Machine-learning estimates, not calculations

We ran surrogate r2SCAN meta-GGA on Ba hopping between interstitial positions in 4H-SiC (doubly positive) and found that its migration barrier is 2.35 eV.
We ran ML-estimated HSE06 hybrid DFT on C on Ga's site next to Ge on Ga's site in beta-Ga2O3 (space group C2/m) (remark: shallow levels aren't counted) and found that its Ec − ε(+2/0) is 0.25 eV.
When a Bi–Zn defect pair (Bi_Ge–Zn_Ge) in Ge is calculated with ML-estimated HSE06 hybrid DFT, the E_bind (Bi_Ge^{+1} + Zn_Ge^{-2} -> (Bi_Ge-Zn_Ge)^{-1}, positive means attraction) is 0.8 eV.
When an Ag–Be defect pair (Ag_Si–Be_i) in Si is calculated with ML-HSE06 hybrid DFT (remark: shallow levels aren't counted), the ε(+1/0) − Ev is 0.34 eV.
We ran ML-HSE06 hybrid DFT on a F–Cr defect pair (F_N–Cr_i) in GaN and found that its E_bind (Fermi level at the conduction band minimum, positive means attraction) is 1.14 eV.
We ran ML-predicted HSE06 hybrid DFT on Mg at the Ga position paired with B at the Zn position in InGaZnO₄ (space group P2/m) (ordered alloy) and found that its E_bind (Fermi level in the middle of the gap, positive means attraction) is 0.53 eV.
When W hopping between interstitial positions in corundum Al2O3 (singly positive) is calculated with ML-r2SCAN meta-GGA, the migration barrier is 2.64 eV.
We ran ML-estimated HSE06 hybrid DFT on a H–Li defect pair (H_i–Li_i) in AlN and found that its E_bind (H_i^{-1} + Li_i^{+1} -> (H_i-Li_i)^{0}, positive means attraction) is 0.98 eV.
When Fe migration by the interstitial mechanism in ZnO (space group P63mc) (wurtzite, charge 0) is calculated with estimated r2SCAN meta-GGA, the migration barrier is 0.71 eV.
We ran ML-estimated r2SCAN meta-GGA on Ti migration by the interstitial mechanism in ZrO2 (space group P21/c) (monoclinic, charge +1) and found that its migration barrier is 2.66 eV.
We ran ML-HSE06 hybrid DFT on a Ge–vacancy defect pair (Ge_Cu–V_Cu) in cuprite Cu2O and found that its E_bind (Ge_Cu^{+1} + V_Cu^{-1} -> (Ge_Cu-V_Cu)^{0}, positive means attraction) is 0.76 eV.
When a Re–Cr defect pair (Re_Al–Cr_i) in rhombohedral perovskite LaAlO3 is calculated with estimated HSE06 hybrid DFT (remark: shallow levels aren't counted), the ε(+6/+5) − Ev is 1.66 eV.
We ran estimated HSE06 hybrid DFT on a P–Cu defect pair (P_Hf–Cu_i) in HfO2 (space group No. 29) and found that its E_bind (P_Hf^{+1} + Cu_i^{+1} -> (P_Hf-Cu_i)^{+2}, positive means attraction) is 0.83 eV.
We ran estimated HSE06 hybrid DFT on a Mg–Ti defect pair (Mg_Ga–Ti_Ga) in GaP and found that its E_bind (neutral defects, positive means attraction) is 1.43 eV.
We ran ML-HSE06 hybrid DFT on a Sb–vacancy defect pair (Sb_Si–V_Si) in quartz (SiO2) (space group No. 154) and found that its E_bind (neutral defects, positive means attraction) is 3.87 eV.
We ran surrogate HSE06 hybrid DFT on a Ga–N defect pair (Ga_Si–N_O) in HfSiO4 (space group No. 141) and found that its E_bind (Ga_Si^{-1} + N_O^{+2} -> (Ga_Si-N_O)^{+1}, positive means attraction) is 1.72 eV.